ML-r2SCAN+rVV10 with HSE06 band edges gives P-3m1 Sc2C(0001) on I4mm BaSrTi2O6(110) [perovskite (100)] (remark: this method failed a lab check) a Schottky barrier to the conduction band of -0.01 eV.